Estimates for ideal, clean interfaces

ML-r²SCAN+rVV10 predicts that Pt(001) on Mo2N(101) (anti-anatase structure) (remark: this method has passed no lab check, and failed one on pairs that react) has a work of separation of 4.01 J/m².
ML-r²SCAN+rVV10 predicts that the Sr2Ru3O10(100)/Cu2HgSiS4(010) interface (remark: this method failed a lab check: work of separation) has a work of separation of 0.51 J/m².
ML-r²SCAN+rVV10 predicts that the Ta2Se(001)/TaTe4(100) interface has a work of separation of 0.36 J/m².
ML-r²SCAN+rVV10 gives P213 CoSi(110) on F-43m AlSb(110) (remark: this method failed a lab check: work of separation) a work of separation of 1.62 J/m².
ML-r²SCAN+rVV10 gives the V(100)/GaSb(100) interface (remark: this method failed a lab check: work of separation) a work of separation of 3.13 J/m².
ML-r²SCAN+rVV10 gives the ZnF2(110)–Cd(0001) interface (remark: this method failed a lab check: a work of adhesion's change between two substrates) a work of separation of 0.5 J/m².
ML-r²SCAN+rVV10 predicts that the CuAl2(110)/SmRh(111) interface has a work of separation of 3.71 J/m².
ML-r²SCAN+rVV10 predicts that the Y2Si2O7(111)–Pt(111) interface (remark: this method failed a lab check: a work of adhesion's change between two substrates) has a work of separation of 0.95 J/m².
ML-r²SCAN+rVV10 gives the polar orthorhombic hafnia-structured HfO2(110)–Sr(001) interface (remark: this method failed a lab check: a work of adhesion's change between two substrates) a work of separation of 1.14 J/m².
ML-r²SCAN+rVV10 gives the Zr-ended SrZrO3(010)–Hf(0001) interface (remark: this method failed a lab check: a work of adhesion's change between two substrates) a work of separation of 2.03 J/m².
ML-r²SCAN+rVV10 gives the Ga(001)/fcc Co(100) interface a work of separation of 3.42 J/m².
ML-r²SCAN+rVV10 gives the GdSb(100)/Gd2BiO2(001) interface a work of separation of 1.46 J/m².